Approximate values from a learned model (not calculations).

ML-HSE run on RbCuRuCl6 (space group C2) finished: predicted band gap = 1.58 eV
ML-HSE run on Sr3MgNp2O9 (space group P-3m1) finished: predicted band gap = 2.95 eV